According to ML-DFT (r2SCAN), a neutral Si-site vacancy (V_Si) in CdSiO3 (R-3, rhombohedral) (Si-rich) has a ΔEf of 13.73 eV.
At the ML-r2SCAN+rVV10 level, the lead manganese thorium chloride Pb7MnTh8Cl48 (P-3, trigonal) shows a shear modulus of 8.8 GPa.
At the ML-DFT (r2SCAN) level, Pt3Sn on amorphous Al2O3 (remark: a learned potential made the glass; this method failed a lab check) shows an effective work function of 4.98 eV.
According to ML-DFT (r2SCAN), Na6YLu2Sc3O12 (P21, monoclinic) has a me* of 0.93 m0.
According to ML-hybrid DFT (HSE06), the cesium barium gallium fluoride CsBa2Ga2F11 (I4/mmm, tetragonal) has a predicted electronic band gap of 8.55 eV.
According to ML-r2SCAN+U, CuCrO2 (R-3m) (remark: without LO-TO splitting) has a highest Γ-point phonon frequency of 716 cm⁻¹.
At the ML-r2SCAN+rVV10 level, amorphous Ti0.53Si0.47O1.26N0.49 (remark: a learned potential made the glass) shows an E-modulus of 124 GPa.
According to ML-hybrid DFT (HSE06), NdBi2O4Cl (P4/mmm) has an optical permittivity ε_opt of 4.93.
According to ML-r2SCAN+rVV10 with HSE06 band edges, the TiN(100)–monolayer GaSe interface (remark: this method failed a lab check) has an electron injection barrier of 0.26 eV.
At the ML-hybrid DFT (HSE06) level, AcReO4(CO3) (P21/c, monoclinic) shows a predicted electronic band gap of 5.27 eV.
At the ML-hybrid DFT (HSE06) level, the rubidium cadmium palladium iodide Rb2Cd2PdI8 (C2/m, monoclinic) shows an optical permittivity ε_opt of 4.09.
At the ML-hybrid DFT (HSE06) level, SrCuSnH2AuS7(100) surface (P-1, triclinic) (from the bulk band edges) shows an ionisation energy of 6.01 eV.
According to ML-DFT (r2SCAN), the titanium aluminum palladium carbide Ti3AlPd4C (Imm2, orthorhombic) has a heat of formation of -0.67 eV atom⁻¹.
At the ML-HSE06 + spin-orbit coupling level, GaAs/ZnS, coherently strained to (001)-oriented GaAs (remark: this method failed a lab check) shows a ΔEv (GaAs relative to ZnS) of 1.35 eV.
According to ML-r2SCAN+rVV10 with HSE06 band edges, Ac(111) (Fm-3m) on Na2Te(111) (Fm-3m) (remark: this method failed a lab check) has an electron injection barrier of 0.11 eV.
At the ML-r2SCAN with HSE06 band edges level, Nb on Ga's site in Sr2GaNbO6 (I4/m) (remark: further charges may be stable) shows a (1−/0) acceptor level above the valence band of 4.19 eV.
At the ML-DFT (r2SCAN) level, MgIr2 on top of CdS(000-1) shows an interfacial energy per unit area (γ_int) of 0.26 J/m2.
At the ML-r2SCAN+rVV10 with HSE06 band edges level, MgF2(110) (P42/mnm)/BaCu2S2(001) (Pnma) shows a ΔEv (MgF2 relative to BaCu2S2) of -6.01 eV.
At the ML-DFT (r2SCAN) level, intermetallic PmAg2Cd (Fm-3m, cubic) shows a plasma frequency of 5.09 eV.
According to ML-r2SCAN+rVV10, C4H6N6O5 (P21, monoclinic) has a me* of 11.6 m0.
According to ML-DFT (r2SCAN), a (0001)-oriented surface of calcium platinum oxide Ca2Pt3O8 (R-3m, rhombohedral) (from the bulk band edges) has an ionisation energy of 3.07 eV.
According to an ML model of a dielectric-dependent hybrid + spin-orbit coupling, β-Al1.5Ga0.5O3/β-Al0.5In0.25Ga1.25O3, coherently strained to (−201)-oriented β-AlIn0.25Ga0.75O3 (remark: this method failed a lab check) has a ΔEc (β-Al0.5In0.25Ga1.25O3 relative to β-Al1.5Ga0.5O3) of -0.94 eV.
According to ML-r2SCAN+rVV10, the (10-12) surface of LiTaSe2 (P63/mmc) (from the bulk band edges) has an ionisation energy of 4.36 eV.
According to ML-DFT (r2SCAN), Na2Co2GeO6 (C2/m, monoclinic) has an optical permittivity ε_opt of 4.21.
According to ML-DFT (r2SCAN), Gd5Si3O12N (P1, triclinic) has a static relative permittivity of 16.3.
According to ML-r2SCAN+D4, Ir2CI3(20-1) surface (C2/m, monoclinic) has an E_surf of 0.10 J/m2.
According to ML-DFT (r2SCAN), IrOs on amorphous HfO2 with 7 O/nm² between them (remark: a learned potential made the glass; this method failed a lab check) has an effective work function of 5.73 eV.
At the ML-r2SCAN+rVV10 level, the TiTe2–monolayer ZrSe3 interface shows an unrelaxed W_sep of 0.28 J/m2.
At the ML-DFT (r2SCAN) level, a dilute Au solute in Ag (P63/mmc) shows a solution energy relative to the elemental solute of -0.05 eV.
At the ML-DD-RSH-CAM with spin-orbit coupling level, HfTiPoGeO8 (C2/m) shows a predicted electronic band gap of 4.21 eV.
According to ML-r2SCAN and r2SCAN+rVV10, Sn2TeSe6 (C2/m, monoclinic) has a static relative permittivity of 34.5.
At the ML-DFT (r2SCAN) level, intermetallic LaY3Ga4Cu4 (R-3m, rhombohedral) shows a bulk modulus B0 of 80 GPa.